Read every value below as a machine-learned estimate of what the stated method would give, not as a calculation or measurement. Some random noise has been added.

Turning to one Cu atom in an interstitial position at the amorphous Al2Ti2O7/Si(001) interface (remark: an idealized interface; a learned potential made the glass), the surrogate r2SCAN energy of segregation (dopant at the optimal interface site minus dopant in the semiconductor) amounts to -0.5 eV.
Note on the amorphous B0.9Hf0.1O1.55/Si(001) heterointerface hosting an interstitial O atom (remark: an idealized interface; a learned potential made the glass): interfacial segregation energy with surrogate r2SCAN is -1.2 eV.
The relaxed work of separation (cost per unit area of detaching the film, with the impurity on the more favourable face) obtained with surrogate r2SCAN for the RuAl(110)/Re-terminated ReB2(0001) interface after the addition of 1.2e15 Cr atoms per square centimetre (remark: not checked against measurements) is 4.4 J/m^2.
The surrogate r2SCAN functional places the segregation energy (dopant energy at the best interface site minus that inside the semiconductor) for interstitial Zn in the interfacial region of amorphous Al0.6Ti0.4O1.7/Si(001) (remark: an idealized interface; a learned potential made the glass) at -1.22 eV.
In this work, the binding energy E_b for neutral pair from neutral constituents (energy released on pairing) for a defect pair of calcium on a lattice site and palladium on a lattice site in diamond (C) at the surrogate HSE06 level is about 3.0 eV.
